Predictions of a model fitted to DFT for known or invented materials (not simulated directly)

| Crystal | Space group | System | Theory | Remark | Result |
|---|---|---|---|---|---|
| tetragonal Au6NiGa | #123 | - | ML-DFT-r2SCAN | - | incompressibility 148 GPa |
| orthorhombic Ba2SrPbMn3O10 | #36 | - | ML-DFT-r2SCAN | - | ion-clamped dielectric constant 6.57 |
| Lu4Sn3O12 | P-1 | (-111) surface | ML-DFT-r2SCAN | - | surface energy per unit area 1.16 J m⁻² |
| CdSe2Br6 homobilayer | - | - | ML-r2SCAN+rVV10 | this method failed a lab check | work of separation 0.223 J m⁻² |
| orthorhombic Cs3AsSe4(010) slab | #62 | - | ML-r2SCAN+rVV10 | - | ionization potential 3.99 eV |
| V2CuPdF10 | P-1 | - | ML-DFT-r2SCAN | - | predicted band-gap energy 0.38 eV |
| monoclinic Sr2Hf3S8 | #12 | - | ML-HSE06 with spin-orbit coupling | - | predicted band-gap energy 2.52 eV |
| Sr5Ge3 on top of AlGaN2(0001) | - | - | ML-r2SCAN with HSE06 band edges | this method failed a lab check | φBn 0.92 eV |